Estimates from a network trained on simulations (not calculations).

- CaMgGe2Si (space group I4mm): ML-r2SCAN elastic modulus c44 17.6 GPa
- CaMgAu2Zn2 (space group P-3m1): ML-r2SCAN elastic modulus c44 24.3 GPa